Surrogate-model predictions

Q: What does ML-predicted r2SCAN+rVV10 give for the B-terminated TiB2(0001)–Cu3Au(111) interface (remark: this method has passed no lab check, and failed one on pairs that react)?
A: The work of separation is 3.63 J/m².

Task: estimate the ML-predicted r2SCAN+rVV10 result for a film of ThP(100) on CoSi2(110).
Answer: work of separation 2.22 J/m²

Q: What does ML-predicted r2SCAN+rVV10 give for Ag(001) on GeO2(101) (rutile structure) (remark: this method failed a lab check: a work of adhesion's change between two substrates)?
A: The work of separation is 1.22 J/m².

Task: estimate the ML-predicted r2SCAN+rVV10 result for a film of Ba2TiO4(10-1) on NdAlO3(11-20).
Answer: work of separation 1.69 J/m²

Task: estimate the ML-predicted r2SCAN+rVV10 result for P63/mcm Ta5N6(0001) on Pbcn W2C(010).
Answer: work of separation 3.23 J/m²

Q: What does ML-predicted r2SCAN+rVV10 give for a film of cubic ZrO2(111) on RbN3(100)?
A: The work of separation is 0.58 J/m².

Task: estimate the ML-predicted r2SCAN+rVV10 result for a film of PdAs2(110) on Co2Al9(001).
Answer: work of separation 2.28 J/m²

Task: estimate the ML-predicted r2SCAN+rVV10 result for I4/mcm Co2B(101) on P213 RhSi(110).
Answer: work of separation 4.15 J/m²